To the reader: each result here is what a machine-learned model estimates the named functional would give, not a calculation or measurement. Some random noise has been added.

We consider Pd(001) on polar orthorhombic hafnia-type HfO₂(210) with 9.6 atoms of fluorine per square nanometre between them (remark: this method failed a lab check: a work of adhesion's change between two substrates), for which the ML-predicted r²SCAN+rVV10 relaxed work of separation (impurity left on the energetically preferred surface) is 1.60 J/m^2.
The ML-predicted r²SCAN+rVV10 result for the separation energy per unit area (after relaxation, impurity kept on the side that minimizes the energy) of an interface holding hydrogen at an areal density of 11.3 nm^-2 between Cr(110) and ZrN(110) (remark: this method has passed no lab check, and failed one on pairs that react) is 2.5 J/m^2.
At the ML-predicted HSE level, the binding energy E_b (positive = bound) for neutral defects for a selenium atom occupying a silicon lattice site next to a missing germanium atom in zinc blende GeSi (ordered alloy structure) is about 1.64 eV.
With ML-predicted r²SCAN, the dopant segregation energy (positive if the dopant prefers the semiconductor interior to every interface site) for MoSi₂ (MoSi2 type) on Ge(110) with a substitutional sulfur atom at the interface (remark: an idealized interface) is -3.0 eV.
We consider TaC(110) covered first with carbon at 4.8 atoms per nm² and then with Cr(110) (remark: not checked against measurements), for which the ML-predicted r²SCAN relaxed work of separation (impurity left on the energetically preferred surface) is about 4.61 J/m^2.
If you need the interstitial binding energy (relative to the existing neutral cluster and a distant neutral interstitial, positive if bound) for an interstitial carbon atom attached to a vacancy whose nearest neighbours include one B in diamond cubic Si, ML-predicted HSE gives about 5.70 eV.
Next is an As_In-Ag_i pair in bixbyite In2O3, where ML-predicted HSE puts the binding energy Eb (isolated defects minus complex) for neutral pair from neutral constituents at about 0.8 eV.
The ML-predicted r²SCAN result for the segregation energy of phosphorus on a host lattice site at the interface that Ge(001) forms with ZrSi₂ (C49) (remark: an idealized interface) is about -2.3 eV.
